Properties predicted by machine learning for known or invented materials (not calculations).

We ran ML-r²SCAN on Na2LiTaNb2O6 in P63/mmc and found that its magnetization M is 0.000 Bohr magnetons per atom.

We ran ML-GGA-PBEsol on Sc2SnHf in Pmm2 and found that its magnetization M is 0.001 Bohr magnetons per atom.

When Ce(SeO4)(OH) in C2/c is calculated with ML-r²SCAN+U, the magnetization M is 0.101 Bohr magnetons per atom.

When Ir2Ga3 in P-4c2 is calculated with ML-r²SCAN, the magnetization M is 0.000 Bohr magnetons per atom.

When CuHf3N3Se2 in R-3m is calculated with ML-r²SCAN, the magnetization M is 0.000 Bohr magnetons per atom.

When V4Li4O4S5 in P4/mmm is calculated with ML-r²SCAN+rVV10, the magnetization M is 0.002 Bohr magnetons per atom.

We ran ML-r²SCAN on NiIr3C3 in R-3 and found that its magnetization M is 0.000 Bohr magnetons per atom.

When Ni2O in P4_2/mnm is calculated with ML-r²SCAN, the magnetization M is 0.001 Bohr magnetons per atom.